Estimated by a model fitted to DFT

rutile TiO2, N occupying one O site directly beside a single Li interstitial by ML-estimated HSE06 (remark: shallow levels aren't counted) → thermodynamic +6/0 level above the valence band 1.54 eV
sapphire (Al2O3), complex of one Be atom in place of a host Al atom and one Y atom in place of a host Al atom at nearest-neighbour separation by surrogate HSE06 (remark: shallow levels aren't counted) → thermodynamic charge transition level (+2/+1) from the valence band 0.33 eV
Cu2O in Pn-3m, Cr migration by the interstitial mechanism, cuprite, charge +2 by estimated HSE06 → migration enthalpy 0.72 eV
CaF2 in Fm-3m, C_Ca substitutional defect immediately neighbouring Y on the Ca sublattice by estimated HSE06 → charge-conserving binding energy for C_Ca(+2) + Y_Ca(+1) → C_Ca–Y_Ca(+3) -0.11 eV
alpha-quartz GeO2 in P3121, Al replacing a Ge atom paired with Zn at a Ge site by estimated HSE06 → pair binding energy for a Fermi level at the conduction band's bottom -1.55 eV
germanium, Nb_Ge–V_Ge complex in charge state -1 by ML-r2SCAN → migration barrier 1.66 eV
2H-WS2 in P63/mmc, Be-on-W substitution and Re on the W sublattice on neighbouring sites by ML-predicted HSE06 (remark: shallow levels aren't counted) → (-1/-2) level measured from the valence band maximum 0.95 eV
monoclinic HfO2, complex of a single N interstitial and the Hf vacancy at nearest-neighbour separation by ML-estimated HSE06 → complex binding energy for total charge -7 -1.14 eV
m-ZrO2, one F atom in an interstitial position next to one Zr atom in place of a host O atom by ML-predicted HSE06 → energy gain upon Zr_O(+4) + F_i(-1) → Zr_O–F_i(+3) 2.06 eV
fluorite CeO2, first-neighbour pair formed by the O vacancy and the Be-on-Ce substitution by estimated HSE06 → binding energy associated with Be_Ce(-2) + v_O(0) → Be_Ce–v_O(-2) 0.69 eV
SiGe, ordered as zinc blende (the real alloy is random), O-on-Si substitution and P occupying one Si site side by side by estimated HSE06 → binding energy (positive if they attract) (O_Si(0) + P_Si(+1) → O_Si–P_Si(+1)) 0.45 eV
4H-SiC, nearest-neighbor pair of a Sn_Si substitution and substitutional N on the C sublattice by surrogate HSE06 (remark: shallow levels aren't counted) → +1/-1 ionization level above the VBM 2.95 eV
wurtzite GaN in P63mc, P_Ga-Li_i complex by ML-estimated HSE06 → binding energy (positive if they attract) (P_Ga(+2) + Li_i(+1) → P_Ga–Li_i(+3)) -0.9 eV
rutile SnO2 in P42/mnm, 1NN complex of the Zn_Sn substitutional defect with substitutional C on the O site by ML-estimated HSE06 (remark: shallow levels aren't counted) → transition level above valence band (+5/+4) 0.54 eV
La2O3, La-site Ta with an adjacent La vacancy with charge -3, hexagonal by ML-r2SCAN → energy barrier for diffusion (excluding formation) 1.92 eV
CuAu-I ordered InGaAs2 in P-4m2, 1NN complex of one F atom in an interstitial position with a single F interstitial, an ordered alloy by ML-HSE06 → complex binding energy with E_F at the valence band's top 0.71 eV